Estimates for ideal, clean interfaces

We ran surrogate r2SCAN+rVV10 on Al(111) on TaN(10−10) (tungsten carbide structure) (remark: this method has passed no lab check, and failed one on pairs that react) and found that its ideal work of separation (W$_{sep}$) is 1.79 J m⁻². We ran surrogate r2SCAN+rVV10 on cubic OsSi(100) covered by trigonal CaIr$_2$P$_2$(10$\bar{1}$0) and found that its separation work is 3.49 J m⁻².